Estimated by a model fitted to DFT

* Pmmn CuTe (001)/C2/m Ti8Se3 (001): estimated r2SCAN+rVV10 work of separation 1.6 J/m²
* Cmce Ga (100)/P4/mmm FePt (001): estimated r2SCAN+rVV10 work of separation 3.9 J/m²
* R-3m AgScO2(0001) on P63/mmc InGaO3(0001): estimated r2SCAN+rVV10 work of separation 2.3 J/m²
* I4/mcm Mo2B (001)/P4_12_12 MgAs4 (100): estimated r2SCAN+rVV10 (remark: this method failed a lab check: work of separation) work of separation 2.9 J/m²
* Ti (0001) in contact with Na2O (110): estimated r2SCAN+rVV10 (remark: this method failed a lab check: a work of adhesion's change between two substrates) work of separation 2 J/m²
* P6_3/mcm Hf5Ge3 (10-11)/Fm-3m PtIn2 (111): estimated r2SCAN+rVV10 work of separation 2.3 J/m²
* Zn (0001) in contact with NaTaO3 (010): estimated r2SCAN+rVV10 (remark: this method failed a lab check: a work of adhesion's change between two substrates) work of separation 0.5 J/m²
* K(110) on Y2SiO5(001) (X2 oxyorthosilicate structure): estimated r2SCAN+rVV10 (remark: this method failed a lab check: a work of adhesion's change between two substrates) work of separation 0.6 J/m²
* Cmcm ScSi(001) on I4/m Ti4O5(100): estimated r2SCAN+rVV10 work of separation 2 J/m²
* Pm-3m SrMg(110) on Pnma LaScO3(001): estimated r2SCAN+rVV10 (remark: this method failed a lab check: work of separation) work of separation 1.5 J/m²
* Pb (111) in contact with MgTiO3 (10−14): estimated r2SCAN+rVV10 (remark: this method failed a lab check: a work of adhesion's change between two substrates) work of separation 0.5 J/m²
* P2_1/m ZrSe3 (001)/Pna2_1 ZnSiN2 (010): estimated r2SCAN+rVV10 work of separation 0.4 J/m²